| Compound | Space group | Case | Theory | Remark | Result |
|---|---|---|---|---|---|
| GdNi2O4 | C2/c | (221) surface | ML-r2SCAN | - | surface energy γ 1.36 J m-2 |
| CaCr2S4 | Pnma | neutral Ca vacancy, Ca-rich | ML-r2SCAN+rVV10 | - | defect formation enthalpy ΔH_f 5.99 eV |
| Zr3MnZnCo7 | C2/m | - | ML-r2SCAN | - | enthalpy of formation -0.20 eV per atom |
| LiB2PN4 | I-42m | Pb_{i} | an ML model of the study of a defect (r2SCAN, against HSE06's band edges) | further charges may be stable | defect formation energy at mid-gap under the most favorable growth conditions 8.67 eV |
| CuTe5 | C2/m | (31-1) surface | ML-r2SCAN+rVV10 | - | electron work function 4.78 eV |
| Zr2PdPtSn2 | Pm | - | ML-r2SCAN | without LO-TO splitting | highest optical phonon frequency at Γ 208 1/cm |
| Sc2Pd | Fd-3m | (100) surface | ML-RPBE | - | energy of chlorine adsorption with the revised Perdew–Burke–Ernzerhof (RPBE) functional -2.97 eV |
| MgBe2Te3 | Cmc2_1 | - | ML-r2SCAN | - | G 27.7 GPa |